Estimates, from a fitted model

# ML-estimated melting point [K]; ML-estimated thermal conductivity [W/(m K)]; ML-estimated volume per atom [Å³]; ML-estimated rigidity [GPa]; ML-estimated incompressibility [gigapascals]
Ag0.5Sn0.5 | 630 55 22.2 20 62
TeBr2 | 490 1.0 33.8 7.5 13.2
HoBrS (Pmmn) | 1500 2.6 28.9 16 25.9
iron pernitride | 1300 47 8.07 160 233
lead(II) hydride | 390 4.0 16.03 9 17.8
F₆Se | 150 1.5 14.77 4.3 6.9
W₂Ir | 2900 23 15.17 150 355
aluminium monosulfide | 1400 12 20.9 21 31.9
HoMnSn | 1600 2.4 22.3 43 75
Be₁₃Hf | 2000 53 8.94 140 132
La2Ba0.06Sr0.94Cu2O6.03 | 1800 2.9 13.38 68 118
Ni0.6Co2.4Mg | 1300 28 12.84 55 125
LuMg₂ | 1200 25 25.0 27 48.3
Nd₂HgS₄ | 1600 1.2 24.9 24 70
MnSiS4 | 1100 3.4 21.0 22 35.9
InRh₂ | 1600 17 15.51 58 184
Pt₀.₉₅Mg₀.₀₅ | 1900 48 15.19 68 272
MoPtP | 1600 7.3 14.10 78 239
B₂Pt | 1700 41 9.63 100 274
YbPd₅ | 1800 34 17.01 53 148
Nb₃BTe₁₂In₂ (P6₃/m) | 1100 1.0 30.1 15 25.5
SrBr₃ | 770 0.69 31.5 9 22.6
Nb₃Tl₅ | 1200 8 21.8 41 91
GeF₅ | 260 3.2 14.95 10 10.3
Hg₄InTe₃ | 680 0.54 29.7 14 35.5
PbSMoO₆ | 970 1.4 14.00 22 45.0
Sr₂La₂Ni₇ | 1200 13 18.15 31 78
ScFe2F9 | 1100 3.7 14.33 29 24.1
CrHMgO3 | 1800 3.9 8.70 100 150
Er₂Os₂O₇ | 2000 3.5 11.93 80 198
ErSb₆Se₈ (R3̄) | 1100 0.79 27.4 21 44.6
Cs₂IrBr₆ | 780 0.58 33.5 5.7 12.1